# Learned estimates of DFT results for possibly hypothetical materials (not simulated directly)

## melt-quenched amorphous Si0.82Y0.18O1.12N0.53
ML-HSE06 results
remark: a learned potential made the glass
predicted band gap Eg including band-tail states: 4.59 eV

## Ba5TbTa3Cl2O13 (P63/m, no. 176)
ML-r2SCAN results
total (electronic + ionic) dielectric constant: 17.9

## Li7V5S12 (P-1, no. 2)
ML-r2SCAN results
effective hole mass: 3.07 m_e

## Pm-3m CoGa(111) on Fm-3m SrTe(100)
ML-r²SCAN+rVV10 with HSE06 band edges results
remark: this method failed a lab check
Ec − EF at the interface: 0.69 eV